# ML estimates for possibly hypothetical materials (not calculations)

ML-r²SCAN+rVV10 run on germanium calcium oxide glass (Ca/(Ge+Ca) = 0.48) (remark: a learned potential made the glass) finished: formation energy E_f = -2.4 eV/atom
ML-r²SCAN+rVV10 run on BSiAlON glass (16.2 at.% B, 13.7 at.% Si, 11.6 at.% Al, 37.5 at.% O and 21.1 at.% N) (remark: a learned potential made the glass) finished: formation energy E_f = -2.1 eV/atom
ML-r²SCAN+rVV10 run on AlZrHfON glass (22.8 at.% Al, 9.8 at.% Zr, 6.7 at.% Hf, 47.3 at.% O and 13.3 at.% N) (remark: a learned potential made the glass) finished: formation energy E_f = -3.0 eV/atom
ML-r²SCAN+rVV10 run on Te-Ti glass (41 at.% Ti, balance Te) (remark: a learned potential made the glass) finished: formation energy E_f = -0.5 eV/atom
ML-r²SCAN+rVV10 run on tellurium barium niobium oxide glass (Ba/(Te+Ba+Nb) = 0.16, Nb/(Te+Ba+Nb) = 0.13) (remark: a learned potential made the glass) finished: formation energy E_f = -1.7 eV/atom
ML-r²SCAN+rVV10 run on Sn-Ge-Se glass (29 at.% Ge and 15 at.% Se, balance Sn) (remark: a learned potential made the glass) finished: formation energy E_f = 0.1 eV/atom
ML-r²SCAN+rVV10 run on amorphous Ge64Bi36 oxide (remark: a learned potential made the glass) finished: formation energy E_f = -1.6 eV/atom
ML-r²SCAN+rVV10 run on zirconium niobium lanthanum oxide glass (Nb/(Zr+Nb+La) = 0.23, La/(Zr+Nb+La) = 0.07) (remark: a learned potential made the glass) finished: formation energy E_f = -3.5 eV/atom
ML-r²SCAN+rVV10 run on Te-Si-Sb-As glass (31 at.% Si, 13 at.% Sb and 7 at.% As, balance Te) (remark: a learned potential made the glass) finished: formation energy E_f = 0.0 eV/atom
ML-r²SCAN+rVV10 run on tantalum barium oxide glass (Ta0.95Ba0.05O2.425) (remark: a learned potential made the glass) finished: formation energy E_f = -3.1 eV/atom
ML-r²SCAN+rVV10 run on barium tellurium bismuth oxide glass (Te/(Ba+Te+Bi) = 0.33, Bi/(Ba+Te+Bi) = 0.13) (remark: a learned potential made the glass) finished: formation energy E_f = -2.2 eV/atom
ML-r²SCAN+rVV10 run on amorphous K34Zr32P18Y16 oxide (remark: a learned potential made the glass) finished: formation energy E_f = -3.2 eV/atom
ML-r²SCAN+rVV10 run on silicon tantalum oxide glass (Si0.82Ta0.18O2.09) (remark: a learned potential made the glass) finished: formation energy E_f = -3.0 eV/atom
ML-r²SCAN+rVV10 run on As-Ge-S-Se glass (29 at.% Ge, 20 at.% S and 11 at.% Se, balance As) (remark: a learned potential made the glass) finished: formation energy E_f = 0.0 eV/atom
ML-r²SCAN+rVV10 run on amorphous Hf49Mg34Ge17 oxide (remark: a learned potential made the glass) finished: formation energy E_f = -3.2 eV/atom
ML-r²SCAN+rVV10 run on silicon aluminum titanium oxide glass (Si0.79Al0.11Ti0.1O1.945) (remark: a learned potential made the glass) finished: formation energy E_f = -3.0 eV/atom